Estimated by a model fitted to DFT

surrogate r2SCAN gives N(i)^+3 in monoclinic HfO2 a diffusion barrier of 1.9 eV.

ML-estimated r2SCAN gives Ca on interstitial sites, q = +2 in rutile GeO2 a kinetic barrier to long-range diffusion of 0.39 eV.

ML-HSE06 predicts that one Ba atom in place of a host Zr atom paired with As on the Zr sublattice at nearest-neighbour distance in monoclinic ZrO2 (P21/c) (remark: shallow levels aren't counted) has a (-3/-5) level measured from the valence band maximum of 5.02 eV.

ML-predicted HSE06 gives Mn on Hf's site next to Sb on Zr's site in HfZrO4 (Pc) (an ordered alloy) a binding energy (positive if they attract) (Mn_Hf(-3) + Sb_Zr(-1) → Mn_Hf–Sb_Zr(-4)) of -0.11 eV.

ML-estimated HSE06 predicts that the Cl interstitial in the first coordination shell of a single Ag atom replacing Si in silicon (remark: shallow levels aren't counted) has a ε(+1/0) above the valence band maximum of 0.38 eV.

ML-estimated HSE06 predicts that the Ge_Al-Ta_Al complex in wurtzite AlN (remark: shallow levels aren't counted) has a E(+3/+2) − E_VBM of 2.98 eV.

estimated HSE06 predicts that the Al-on-Si substitution immediately neighbouring substitutional N on the O site in α-quartz SiO2 has a complex binding energy, Al_Si(+1) + N_O(+1) + h⁺ → Al_Si–N_O(+3) of 3.19 eV.

ML-estimated HSE06 gives one N atom in place of a host Te atom with the F-on-Te substitution as its nearest neighbour in zinc-blende CdTe a binding energy of the 0 complex of 0.45 eV.